compound  symmetry  case  functional  remark  result
ScAlAs$_{2}$  R3m  aluminum diffusion via vacancies, ion charge: 3, path: the easiest  ML-HSE06 on a learned potential's paths  -  migration barrier 1.25 eV
Li$_{5}$EuClF$_{7}$  Cc  -  ML-r2SCAN+rVV10  -  bulk modulus 52 GPa
W(110) on NaCl(110) (rock salt structure)  -  -  ML-r2SCAN+rVV10 with HSE06 band edges  -  electron barrier 2.11 eV
ordered In$_{0.25}$Al$_{0.75}$P  P$\bar{4}$3m  magnesium on the aluminum site (MgAl)  an ML model of the study of a defect (r2SCAN, against HSE06's band edges)  further charges may be stable  defect's formation energy in mid-gap, under the growth that favours it 0.49 eV
Tm$_{5}$Y$_{11}$O$_{24}$  P1  -  ML-DFT-r2SCAN  -  shear modulus 68 GPa
Co(0001) on Ta$_{2}$O$_{5}$(111)  -  -  ML-r2SCAN+rVV10 with HSE06 band edges  -  electron barrier 1.12 eV
amorphous Sb20Ge23In11S46  -  -  ML-r2SCAN with HSE06's shift  a learned potential made the glass; this method failed a lab check  predicted Tauc gap 0.68 eV
Nb$_{2}$AlC(0001) (P6$_{3}$/mmc)/HfZrO$_{4}$(101) (P$\bar{1}$) [baddeleyite (-101)] junction  -  -  ML-r2SCAN+rVV10  this method failed a lab check  work of separation 2.22 J/m²
RhAuHfS3  Pnma  Al on Hf's site, in the growth that favours it most  ML-r2SCAN with HSE06 band edges  further charges may be stable  formation energy with Fermi level in mid gap 1.07 eV
Sr4Mg7AlZn7Pb  P1  -  ML-DFT-r2SCAN  -  shear modulus 21.0 GPa
YbCuAg  P$\bar{6}$2m  neutral missing copper atom (VCu), in the copper-rich limit  ML-DFT-r2SCAN  -  formation energy 0.61 eV
HgTe5Mo2At  Cc  -  ML-r2SCAN+rVV10  -  mean lattice thermal conductivity with one isotope of each element at 300 K by the Boltzmann equation in r2SCAN 1.49 W/(m K)
Au$_{2}$In$_{2}$O$_{5}$F$_{2}$  C2/c  -  ML-r2SCAN+rVV10  without LO-TO splitting  highest zone-center phonon 729 cm-1
a-Mg$_{0.59}$La$_{0.16}$Zr$_{0.14}$Al$_{0.11}$O$_{0.572}$N$_{0.468}$  -  -  ML-DFT-r2SCAN  a learned potential made the glass  static dielectric constant 16.9
zinc tantalate  P4$_{2}$/mnm  missing oxygen atom (VO)  an ML model of the study of a defect (r2SCAN, against HSE06's band edges)  further charges may be stable  defect's formation energy in mid-gap, under the growth that favours it -0.10 eV
Ga7Se10  C2  -  ML-HSE06+D3  -  static dielectric constant 9.9